BaF2 (111) [Fm-3m] on a Ga2AsP (100) [P-4m2] [zincblende (110)] substrate was studied in ML-r2SCAN+rVV10 (remark: this method failed a lab check), where its work per unit area to separate the interface into two free surfaces equals 0.74 J/m^2. Within ML-r2SCAN meta-GGA, KPdF5 (P23) is found to have a shear modulus μ of 12.5 GPa. Within ML-r2SCAN+rVV10, orthorhombic (PCl4)(PF6) (Pmma) is found to have an electron band mass of 1.60 m0. AgHO2N5 (P21/c) was studied in ML-HSE06 hybrid DFT, where its predicted energy gap equals 3.14 eV. Within ML-HSE06 + SOC, an In0.625Ga0.375Sb/In0.625Al0.375Sb heterostructure, coherently strained to (001)-oriented GaAs (remark: this method failed a lab check) is found to have a ΔEc (In0.625Al0.375Sb relative to In0.625Ga0.375Sb) of 0.16 eV. Within ML-r2SCAN meta-GGA, a (10-12)-oriented hexagonal ThPt3Ca2 surface (P6/mmm) is found to have a surface energy per unit area of 1.01 J/m^2. Within ML-DD-RSH-CAM, a magnesium atom occupying an indium lattice site in cubic TlIn3P4 (P-43m) (remark: further charges may be stable) is found to have a (1+/0) defect level above the top of the valence band of 0.01 eV. Within an ML model of a learned potential, amorphous As39Sb12S35Se14 is found to have a density (d) of 3.84 g cm⁻³. Within ML-r2SCAN meta-GGA, a (1 0 0)-oriented orthorhombic Sc6GeSe5 surface (Pmmm) is found to have an electron work function of 3.09 eV. Ti3Bi on amorphous SiO2 was studied in ML-r2SCAN meta-GGA (remark: a learned potential made the glass), where its rigid work of separation equals 0.59 J/m^2. amorphous Sm2Si2O7 on SiGe was studied in ML-r2SCAN with hybrid band edges (remark: a learned potential made the glass; this method failed a lab check; 4f levels left out), where its electron tunneling barrier equals 2.70 eV. Within ML-r2SCAN meta-GGA, a neutral vacant nitrogen site in monoclinic Ge15O8N14 (Cc) (at the N-rich extreme) is found to have an E_form of 2.12 eV. amorphous As–Te–Se (25 at.% As, 44 at.% Te and 31 at.% Se) was studied in an ML model of a learned potential, where its density (d) equals 5.04 g cm⁻³. trigonal RbIn(SO4)2 (P-3) was studied in ML-r2SCAN meta-GGA, where its effective mass of a hole (m*h) equals 5.3 m0. amorphous In0.48Sn0.27Si0.17Ge0.08Ox was studied in ML-r2SCAN+rVV10 (remark: a learned potential made the glass), where its Young's modulus equals 101 GPa. A neutral vacant oxygen site in triclinic C12H17NOZn (P-1) (at the O-rich extreme) was studied in ML-r2SCAN meta-GGA, where its E_form equals 3.28 eV. a Hg0.125Mg0.875S/In0.625Al0.125Ga0.25As heterostructure, coherently strained to (110)-oriented GaAs was studied in ML-HSE06 + SOC (remark: this method failed a lab check), where its ΔEc (In0.625Al0.125Ga0.25As relative to Hg0.125Mg0.875S) equals -0.35 eV. Al5Ge3 (P6/mmm) was studied in ML-r2SCAN meta-GGA, where its E_f equals 0.18 eV atom⁻¹. cubic CsMgBi (P213) was studied in ML-r2SCAN meta-GGA, where its bulk modulus equals 17.9 GPa. hexagonal Ge3AlTe2 (P63/mmc) was studied in ML-r2SCAN meta-GGA, where its bulk resistivity at room temperature equals 54 μΩ·cm. I4/mmm WSi2(101) on Pnma NdRhO3(001) was studied in ML-r2SCAN+rVV10 with HSE06 band edges (remark: this method failed a lab check; 4f levels left out), where its Schottky barrier Φn equals 0.80 eV. Within ML-r2SCAN meta-GGA, amorphous Ti63Nb20Lu17 oxide (remark: a learned potential made the glass) is found to have a DC dielectric constant of 26.1. hexagonal U8VMo2Tc (P-6) was studied in ML-r2SCAN+rVV10, where its plasma frequency ωp equals 2.48 eV. SrNpO3 (Imma) was studied in ML-r2SCAN meta-GGA, where its predicted energy gap equals 1.40 eV. Within ML-r2SCAN meta-GGA, Ca2SnO4 (Pnma) is found to have an electron band mass of 0.47 m0. AgMg (110) on top of ZnAl2O4 (001) was studied in ML-r2SCAN+rVV10 (remark: this method failed a lab check), where its reversible work per unit area to separate the interface into two free surfaces equals 1.01 J/m^2. Within ML-HSE06 + SOC, an Al0.5Ga0.5As0.625P0.375/In0.3125Ga0.6875As0.9375Sb0.0625 heterostructure, coherently strained to (001)-oriented AlP0.5Sb0.5 (remark: this method failed a lab check) is found to have a ΔEv (Al0.5Ga0.5As0.625P0.375 relative to In0.3125Ga0.6875As0.9375Sb0.0625) of -0.36 eV. a (0 1 0)-oriented orthorhombic ZrGaAl6 surface (Cmmm) was studied in ML-r2SCAN meta-GGA, where its electron work function equals 4.20 eV. a (0 1 4)-oriented monoclinic NCo surface (P21/m) was studied in ML-r2SCAN meta-GGA, where its surface energy per unit area equals 1.09 J/m^2. GeSi2S6 (C2) was studied in ML-r2SCAN, quasi-harmonic to first order, where its direction-averaged linear expansion coefficient αL(300 K) computed with the r2SCAN functional equals 10.3 ppm/K. a (0 1 0)-oriented orthorhombic Th2Au2Sn surface (Cmmm) was studied in ML-r2SCAN meta-GGA, where its E_ads(O) from r2SCAN equals -2.42 eV. Within ML-r2SCAN+rVV10 with HSE06 band edges, interstitial gallium in cubic gallium antimonide (F-43m) (at the chemical potential limit most favorable to the defect) (remark: further charges may be stable) is found to have a formation energy (EF = Eg/2) of 1.77 eV.